Approximate values from a learned model (not calculations).

When the (310) surface of cubic Sc3InO in Pm-3m, No. 221 is calculated with ML-DFT (r2SCAN), the workfunction is 3.3 eV.

We ran ML-hybrid DFT (HSE06) on monoclinic Y4Sb2AsS in P2/m, No. 10 and found that its estimated electronic band gap is 0.0 eV.

We ran ML-DFT (r2SCAN) on triclinic Ru4Rh in P1, No. 1 and found that its estimated electronic band gap is 0.0 eV.

We ran ML-hybrid DFT (HSE06) on the P self-interstitial (P_i) in orthorhombic Ca3In2P4 in Pnnm, No. 58 (remark: further charges may be stable) and found that its trap level Et − Ev (0/−1) is 0.7 eV.

We ran ML-DFT (r2SCAN) on triclinic KCu(SO4)2 in P-1, No. 2 and found that its conduction-band effective mass is 12 m_0.

We ran ML-DFT-LDA on hexagonal Sr3Ta7W2N14 in P6_3/m, No. 176 and found that its estimated electronic band gap is 0.0 eV.

When hexagonal Co2Ni20Ge4PdPt in P-6c2, No. 188 is calculated with ML-DFT (r2SCAN), the plasma energy ħω_p is 3.3 eV.

When rhombohedral TCP in R-3m, No. 166 (at T = 300 K) is calculated with ML-DFT (r2SCAN), the isotopically pure lattice thermal conductivity is 1.9 W/mK.

We ran ML-DFT (r2SCAN) on Ca on a β-Ga2O3 (001) substrate and found that its γ_int is -5.7 J/m2.

When the BaTi0.25Hf0.75O3–PbZrO3 heterointerface, strained to KTa0.5Nb0.5O3 (001) is calculated with an ML model of a dielectric-dependent hybrid + spin-orbit coupling (remark: this method failed a lab check), the conduction band offset (PbZrO3 relative to BaHf0.75Ti0.25O3) is -0.3 eV.

We ran ML-r2SCAN+U on rhombohedral MgRh3O6 in R3m, No. 160 and found that its K0 is 171 GPa.

We ran ML-RPBE on the (10-10) surface of hexagonal Ba5Ir6 in P6_3/mcm, No. 193 and found that its Ead of O using RPBE is -1.1 eV.

We ran ML-DFT (r2SCAN) on monoclinic Y2RuSi in P2_1/m, No. 11 and found that its plasma energy ħω_p is 2.6 eV.

When orthorhombic SrMg3H8 in Pmmm, No. 47 is calculated with ML-r2SCAN+rVV10, the conduction-band effective mass is 0.5 m_0.

We ran ML-DFT (r2SCAN) on Zn25W7.5Si4Ga3.2O60.3 glass (remark: a learned potential made the glass) and found that its static relative permittivity εr is 12.

When S hopping between interstitial positions in monoclinic Y4N2SeS2 in C2/m, No. 12 (ion charge: 3, path: the easiest) is calculated with ML-HSE06 on a learned potential's paths, the activation energy for migration is 0.8 eV.

When the (100) surface of Mg3B6C8 in P21/c (from the bulk band edges) is calculated with ML-DFT (r2SCAN), the valence band maximum below the vacuum level is 3.0 eV.

When InSe monolayer on an Os (0001) electrode is calculated with ML-r2SCAN+rVV10, the unrelaxed work of adhesion is 2.1 J/m2.

We ran ML-r2SCAN+rVV10 on the (100) surface of tetragonal K3NbTe4 in P-42_1c, No. 114 and found that its surface energy γ is 0.3 J/m2.

When the (20-1) surface of monoclinic Cu6Si in C2/m, No. 12 is calculated with ML-DFT (r2SCAN), the surface energy γ is 1.5 J/m2.

We ran ML-hybrid DFT (HSE06) on monoclinic RbCuF4 in P2_1/c, No. 14 and found that its electronic dielectric constant is 2.4.

We ran ML-r2SCAN+rVV10 on the Ce_Te–Te_Ce double antisite in rhombohedral Ce2TeS2 in R3m, No. 160 (charge: 0) and found that its total energy change on exchanging the positions of two nearby atoms is 6.3 eV.

We ran ML-DFT (r2SCAN) on orthorhombic LaAuZn2Al in Imm2, No. 44 and found that its plasma energy ħω_p is 5.2 eV.

We ran ML-DFT (r2SCAN) on Pd2Si on AlGaAs2(110) and found that its γ_int is 1.0 J/m2.

We ran ML-DFT (r2SCAN) on the (102) surface of tetragonal La7AlGa3Ag in P4mm, No. 99 and found that its workfunction is 3.0 eV.

We ran ML-r2SCAN with HSE06 band edges on LaSn3 on a BeTe (001) substrate (remark: this method failed a lab check) and found that its ΦBn is 1.5 eV.

We ran ML-hybrid DFT (HSE06) on tetragonal C10H6SnN4MgS4 in P4_2/mmc, No. 131 and found that its electronic dielectric constant is 3.3.

We ran ML-DFT (r2SCAN) on glaserite-type Rb3LuV2O8 and found that its K0 is 49 GPa.

When CsCo3Ge4 in R-3m is calculated with ML-r2SCAN+rVV10, the estimated electronic band gap is 0.0 eV.

When the (100) surface of tetragonal Rh3Ge2 in P4/m, No. 83 is calculated with ML-RPBE, the OH adsorption energy using the revised PBE functional of Hammer, Hansen and Nørskov is 0.2 eV.

When Bi2Te3 monolayer on a Pb (100) electrode is calculated with ML-r2SCAN+rVV10 with HSE06 band edges (remark: this method failed a lab check), the ΦBn is -0.7 eV.

We ran ML-r2SCAN+rVV10 on Al23.5Hf15O54.1N7.4 glass (remark: a learned potential made the glass) and found that its elastic modulus (E) is 161 GPa.